PdCo2Be3 in P-3m1, neutral Co vacancy, Co-rich; ML-r2SCAN+rVV10; defect formation energy: 1.61 eV